Approximate values from a learned model for real and hypothetical materials (not first-principles results):

With ML-HSE, we obtain for cubic Fr2LiInBr6 (Fm-3m, #225) an estimated direct gap Eg^dir of 2.73 eV.

Calculations on Mg5Ag3B3Te2Se9 (Cm) with ML-r2SCAN+rVV10 yield an estimated direct gap Eg^dir of 1.88 eV.

Calculations on orthorhombic Mg5SrN4 (Pmmn, #59) with ML-HSE yield an estimated direct gap Eg^dir of 2.30 eV.

With ML-HSE, we obtain for trigonal CsAcCr2O8 (P-3m1, #164) an estimated direct gap Eg^dir of 4.34 eV.

Calculations on Na6Mo6O19(SeO3)2 (C2) with ML-r²SCAN yield an estimated direct gap Eg^dir of 3.01 eV.

Calculations on tetragonal ordered MgSn0.5Si0.5As2 (I-4, #82) with ML-r²SCAN yield an estimated direct gap Eg^dir of 1.58 eV.

Calculations on CaAgScTe2Se (Cmcm) with ML-r2SCAN+rVV10 yield an estimated direct gap Eg^dir of 0.95 eV.

Calculations on monoclinic CaCu3(As2O7)2 (P21/c, #14) with ML-HSE yield an estimated direct gap Eg^dir of 3.94 eV.

Calculations on cubic Mn-I boracite (Mn3B7O13I) with ML-r2SCAN+U yield an estimated direct gap Eg^dir of 4.46 eV.

With ML-r2SCAN+U, we obtain for Ca2BAlO6 (P21/c) an estimated direct gap Eg^dir of 3.88 eV.

Calculations on Cs2K6Nb4Br5Cl15O4 (I4mm) with ML-r2SCAN+rVV10 yield an estimated direct gap Eg^dir of 2.29 eV.

With ML-r2SCAN+U, we obtain for triclinic SrBiVSe5 (P-1, #2) an estimated direct gap Eg^dir of 1.03 eV.

Calculations on K2Li2ZrS4 (C2/m) with ML-HSE yield an estimated direct gap Eg^dir of 2.18 eV.

Calculations on trigonal Fr2SnSb2S6 (P-3m1, #164) with ML-HSE yield an estimated direct gap Eg^dir of 1.66 eV.

With ML-HSE, we obtain for rhombohedral Sr7Br4TiF44 (R-3m, #166) an estimated direct gap Eg^dir of 3.74 eV.

With ML-HSE, we obtain for monoclinic Rb2AgF3 (C2/c, #15) an estimated direct gap Eg^dir of 4.22 eV.